Estimates for ideal, clean interfaces

ML-r2SCAN+rVV10 run on NaH(100) on YCuO2(10-10) finished: work of separation (WoS) = 0.67 J m-2
ML-r2SCAN+rVV10 run on Fm-3m Pb(110) on Imma BaPbO3(121) (remark: this method failed a lab check: work of separation) finished: work of separation (WoS) = 1.42 J m-2
ML-r2SCAN+rVV10 run on Pnnm Ti2Se(100) on R3m NiS(02-21) finished: work of separation (WoS) = 3.2 J m-2
ML-r2SCAN+rVV10 run on PtAl(110) on Si2N2O(110) (remark: this method failed a lab check: work of separation) finished: work of separation (WoS) = 2.38 J m-2
ML-r2SCAN+rVV10 run on Im-3m Nb(110) on Fm-3m AgCl(110) (remark: this method failed a lab check: work of separation) finished: work of separation (WoS) = 2.63 J m-2
ML-r2SCAN+rVV10 run on P63/mmc Sm(0001) on P63/mmc Zr2InN(0001) finished: work of separation (WoS) = 2.84 J m-2
ML-r2SCAN+rVV10 run on LaCuOS(101) on ZrS3(001) finished: work of separation (WoS) = 0.58 J m-2
ML-r2SCAN+rVV10 run on Ba2ZrS4(001) on Ca2ZnN2(001) finished: work of separation (WoS) = 0.62 J m-2
ML-r2SCAN+rVV10 run on NiAl(110) on YAg(110) finished: work of separation (WoS) = 2.66 J m-2
ML-r2SCAN+rVV10 run on TaAs2(20-1) on Pb(100) finished: work of separation (WoS) = 1.25 J m-2
ML-r2SCAN+rVV10 run on AgCl(110) on BeS(110) finished: work of separation (WoS) = 0.58 J m-2
ML-r2SCAN+rVV10 run on Fd-3m YPt2(110) on P63mc Ru7B3(11-20) finished: work of separation (WoS) = 3.88 J m-2
ML-r2SCAN+rVV10 run on B13C2(01-12) on AlN(11-20) (remark: this method failed a lab check: work of separation) finished: work of separation (WoS) = 3.26 J m-2
ML-r2SCAN+rVV10 run on FeNi3(111) on Ti8C5(01-12) finished: work of separation (WoS) = 3.88 J m-2
ML-r2SCAN+rVV10 run on Nb2GaC(0001) on PrOBr(001) (remark: this method failed a lab check: work of separation) finished: work of separation (WoS) = 0.82 J m-2
ML-r2SCAN+rVV10 run on Pt(111) deposited on ScN(001) (rock salt structure) (remark: this method failed its lab check) finished: interfacial cleavage energy = 2.18 J m-2
ML-r2SCAN+rVV10 run on YbIn(100) on Ta2B(101) finished: work of separation (WoS) = 3.28 J m-2
ML-r2SCAN+rVV10 run on Cu(111) on Al(111) finished: work of separation (WoS) = 2.98 J m-2
ML-r2SCAN+rVV10 run on P63/mmc LiO(0001) on R-3 MgPSe3(0001) finished: work of separation (WoS) = 0.34 J m-2
ML-r2SCAN+rVV10 run on P63/mmc Ti3SiC2(0001) on Fm-3m Ag(111) finished: work of separation (WoS) = 3.36 J m-2
ML-r2SCAN+rVV10 run on P4/nmm PrOCl(001) on C2221 BaNb2O6(021) finished: work of separation (WoS) = 0.45 J m-2
ML-r2SCAN+rVV10 run on Ir(110) on MoO3(100) (remark: this method failed a lab check: work of separation) finished: work of separation (WoS) = 1.7 J m-2
ML-r2SCAN+rVV10 run on Pd4Se(100) on HfRu(111) finished: work of separation (WoS) = 4.9 J m-2
ML-r2SCAN+rVV10 run on Sr2Si(100) on CaAl4O7(100) finished: work of separation (WoS) = 1.02 J m-2
ML-r2SCAN+rVV10 run on SmRh(111) on BaSnO3(100) (remark: this method failed a lab check: work of separation) finished: work of separation (WoS) = 3.19 J m-2
ML-r2SCAN+rVV10 run on HfH2(112) on CoSi2(111) finished: work of separation (WoS) = 2.85 J m-2
ML-r2SCAN+rVV10 run on PtCoO2(0001) on V2C(010) finished: work of separation (WoS) = 6.31 J m-2
ML-r2SCAN+rVV10 run on Co2FeAl(110) on CaGeN2(001) (remark: this method failed a lab check: work of separation) finished: work of separation (WoS) = 2.6 J m-2
ML-r2SCAN+rVV10 run on I4122 CdAs2(110) on Pnma SnS(100) finished: work of separation (WoS) = 0.62 J m-2
ML-r2SCAN+rVV10 run on Cu2S(101) on SnO(001) finished: work of separation (WoS) = 0.58 J m-2
ML-r2SCAN+rVV10 run on NaTmS2(10-14) on BiI3(01-12) finished: work of separation (WoS) = 0.41 J m-2
ML-r2SCAN+rVV10 run on DyH2(111) on AgBr(110) (remark: this method failed a lab check: work of separation) finished: work of separation (WoS) = 1.28 J m-2